Values estimated by a neural network for known or invented materials:

Ce1 Ga1 I4 (space group I-4), at 300 K by ML-r2SCAN+rVV10 → 50% thermal conductivity accumulation frequency 21.4 cm⁻¹
LaSc3MnGa4O13 (space group P-1), at 300 K by ML-r2SCAN → 50% thermal conductivity accumulation frequency 57.0 cm⁻¹
Ga4 Mg1 O7 (space group C2/c), at 300 K by ML-r2SCAN → 50% thermal conductivity accumulation frequency 63.0 cm⁻¹
Cl4 Ge3 I2 La6 (space group Pmc21), at 300 K by ML-r2SCAN+rVV10 → 50% thermal conductivity accumulation frequency 41.0 cm⁻¹
Fe2S3 (space group Pbcn), at 300 K by ML-r2SCAN+U → 50% thermal conductivity accumulation frequency 72.4 cm⁻¹
Ag2BeSiS4 (space group I-42m), at 300 K by ML-r2SCAN+rVV10 → 50% thermal conductivity accumulation frequency 80.7 cm⁻¹
Ba1 In2 N5 Si1 Y1 (space group P31m), at 300 K by ML-r2SCAN → 50% thermal conductivity accumulation frequency 65.0 cm⁻¹
ZrSi6P4Pb2O27 (space group R3m), at 300 K by ML-r2SCAN+rVV10 → 50% thermal conductivity accumulation frequency 83.1 cm⁻¹
P3 Pt1 Si1 (space group Pnma), at 300 K by ML-r2SCAN → 50% thermal conductivity accumulation frequency 59.7 cm⁻¹
Ca3 In1 O6 Sc1 (space group R-3c), at 300 K by ML-r2SCAN+U → 50% thermal conductivity accumulation frequency 76.7 cm⁻¹
As1 Ga1 La2 O7 (space group P1), at 300 K by ML-r2SCAN → 50% thermal conductivity accumulation frequency 52.1 cm⁻¹
ZnNi4O5 (space group Immm), at 300 K by ML-r2SCAN+U → 50% thermal conductivity accumulation frequency 66.5 cm⁻¹
Ag4 Ba1 Ge2 Pb1 S8 (space group C2), at 300 K by ML-r2SCAN+rVV10 → 50% thermal conductivity accumulation frequency 22.0 cm⁻¹
Ag1 Be1 In1 S3 (space group Cm), at 300 K by ML-r2SCAN+rVV10 → 50% thermal conductivity accumulation frequency 34.9 cm⁻¹
Hg2 S4 Sn1 (space group I-4), at 300 K by ML-r2SCAN+rVV10 → 50% thermal conductivity accumulation frequency 20.5 cm⁻¹
bismuth phosphate (space group Cmcm), at 300 K by ML-r2SCAN+U → 50% thermal conductivity accumulation frequency 58.8 cm⁻¹
HgSiF6 (space group P63/mmc), at 300 K by ML-r2SCAN → 50% thermal conductivity accumulation frequency 45.8 cm⁻¹
Cu3 La1 O6 (space group P21/c), at 300 K by ML-r2SCAN+U → 50% thermal conductivity accumulation frequency 56.5 cm⁻¹
VCr2Ni6O12 (space group P2/m), at 300 K by ML-r2SCAN+U → 50% thermal conductivity accumulation frequency 77.5 cm⁻¹
Br6 O18 Pt1 Rb2 (space group R-3), at 300 K by ML-r2SCAN → 50% thermal conductivity accumulation frequency 31.8 cm⁻¹
O24 P6 V5 W1 (space group P1), at 300 K by ML-r2SCAN+U → 50% thermal conductivity accumulation frequency 57.2 cm⁻¹
Al2 K1 Li1 Te6 (space group P-1), at 300 K by ML-r2SCAN+rVV10 → 50% thermal conductivity accumulation frequency 24.4 cm⁻¹
MgZr4(VO4)6 (space group R-3), at 300 K by ML-r2SCAN+U → 50% thermal conductivity accumulation frequency 54.6 cm⁻¹
AgGaGeS4 (space group I-4), at 300 K by ML-r2SCAN → 50% thermal conductivity accumulation frequency 29.7 cm⁻¹
Mg6 Si1 Sn2 (space group Immm), at 300 K by ML-r2SCAN → 50% thermal conductivity accumulation frequency 55.5 cm⁻¹
C1 F1 In1 O3 (space group R32), at 300 K by ML-r2SCAN+U → 50% thermal conductivity accumulation frequency 55.5 cm⁻¹
Co1 O1 S1 Sr1 (space group P63mc), at 300 K by ML-r2SCAN → 50% thermal conductivity accumulation frequency 65.8 cm⁻¹
O13 Pt2 Sr3 U2 Zn1 (space group P2/m), at 300 K by ML-r2SCAN → 50% thermal conductivity accumulation frequency 49.0 cm⁻¹
Au1 Ni1 S3 Sr1 (space group Cm), at 300 K by ML-r2SCAN → 50% thermal conductivity accumulation frequency 33.9 cm⁻¹
Al1 O24 Y15 (space group C2), at 300 K by ML-r2SCAN → 50% thermal conductivity accumulation frequency 58.8 cm⁻¹
Ba5 S4 Te1 (space group Iba2), at 300 K by ML-r2SCAN+rVV10 → 50% thermal conductivity accumulation frequency 36.0 cm⁻¹
Cs3 I2 Li1 Se2 Zn1 (space group P-1), at 300 K by ML-r2SCAN → 50% thermal conductivity accumulation frequency 20.4 cm⁻¹